A fitted model's guesses for known or invented materials (not simulated directly):

* intermetallic Ru2NbIn (P4/mmm, No. 123), neutral Ru vacancy, in the ruthenium-rich limit: ML-r2SCAN meta-GGA defect formation enthalpy ΔHf 1.26 eV
* Si2N (Pmmn, No. 59), neutral Si vacancy, in the silicon-rich limit: ML-r2SCAN meta-GGA defect formation enthalpy ΔHf 1.86 eV
* chromium tin telluride Cr4SnTe8 (Cm, No. 8), neutral Cr vacancy, in the chromium-rich limit: ML-r2SCAN meta-GGA defect formation enthalpy ΔHf 1.90 eV
* calcium platinum telluride Ca2PtTe (R-3m, No. 166), neutral Ca vacancy, in the calcium-rich limit: ML-r2SCAN+rVV10 defect formation enthalpy ΔHf 4.01 eV
* barium copper oxide Ba8Cu8O19 (P1, No. 1), neutral O vacancy, in the oxygen-rich limit: ML-r2SCAN meta-GGA defect formation enthalpy ΔHf 0.51 eV
* copper iron indium selenide CuFe2InSe4 (F-43m, No. 216), neutral Cu vacancy, in the copper-rich limit: ML-r2SCAN+rVV10 defect formation enthalpy ΔHf 0.30 eV
* Sr3SnOS3 (Cm, No. 8), neutral O vacancy, in the oxygen-rich limit: ML-r2SCAN meta-GGA defect formation enthalpy ΔHf 5.09 eV
* MgBeAl2B2O8 (P21), neutral Be vacancy, Be-rich: ML-r2SCAN meta-GGA defect formation enthalpy ΔHf 9.43 eV
* silver niobium oxide Ag4Nb4O13 (F-43m, No. 216), neutral O vacancy, in the oxygen-rich limit: ML-r2SCAN+rVV10 defect formation enthalpy ΔHf 0.05 eV
* strontium platinum zinc silicide Sr3Pt2Zn2Si4 (Cmc2_1, No. 36), neutral Zn vacancy, in the zinc-rich limit: ML-r2SCAN meta-GGA defect formation enthalpy ΔHf 1.13 eV
* PrAs (Fm-3m), neutral Pr vacancy, Pr-rich: ML-r2SCAN meta-GGA defect formation enthalpy ΔHf 6.84 eV
* rubidium silver rhodium chloride Rb2AgRhCl6 (P-3m1, No. 164), neutral Cl vacancy, in the chlorine-rich limit: ML-r2SCAN+rVV10 defect formation enthalpy ΔHf 2.43 eV
* ordered Sc0.6In0.4N (Cmmm, No. 65), neutral N vacancy, in the nitrogen-rich limit: ML-r2SCAN meta-GGA defect formation enthalpy ΔHf 1.35 eV
* zinc tungsten nitride Zn3WN4 (I-42m, No. 121), neutral N vacancy, in the nitrogen-rich limit: ML-r2SCAN meta-GGA defect formation enthalpy ΔHf 3.09 eV
* tantalum beryllium boride Ta3BeB3 (Cmcm, No. 63), neutral Ta vacancy, in the tantalum-rich limit: ML-r2SCAN meta-GGA defect formation enthalpy ΔHf 4.06 eV
* Hf2Sc2SbSe3 (P4/mmm, No. 123), neutral Sc vacancy, in the scandium-rich limit: ML-r2SCAN+rVV10 defect formation enthalpy ΔHf 0.46 eV
* intermetallic BaAg2Sn2 (I4/mmm, No. 139), neutral Ba vacancy, in the barium-rich limit: ML-r2SCAN meta-GGA defect formation enthalpy ΔHf 3.93 eV
* potassium lanthanum bismuth sulfide K3La2BiS6 (C2/m, No. 12), neutral S vacancy, in the sulfur-rich limit: ML-r2SCAN+rVV10 defect formation enthalpy ΔHf 3.69 eV
* tantalum titanium silicide Ta5Ti5Si8 (Pnma, No. 62), neutral Ta vacancy, in the tantalum-rich limit: ML-r2SCAN meta-GGA defect formation enthalpy ΔHf 2.46 eV
* Sr2MgAg7 (Amm2), neutral Sr vacancy, Sr-rich: ML-r2SCAN meta-GGA defect formation enthalpy ΔHf 2.42 eV
* intermetallic Y3AgSn3 (C2/m, No. 12), neutral Sn vacancy, in the tin-rich limit: ML-DFT (PBEsol) defect formation enthalpy ΔHf 1.95 eV
* CoPt2Zn (Pmm2), neutral Co vacancy, Co-rich: ML-r2SCAN meta-GGA defect formation enthalpy ΔHf 0.97 eV
* intermetallic MoTa2MnIn2 (P4mm, No. 99), neutral Mn vacancy, in the manganese-rich limit: ML-r2SCAN meta-GGA defect formation enthalpy ΔHf 1.66 eV
* Cu4GeO4 (P4_2/n, No. 86), neutral O vacancy, in the oxygen-rich limit: ML-r2SCAN meta-GGA defect formation enthalpy ΔHf 2.95 eV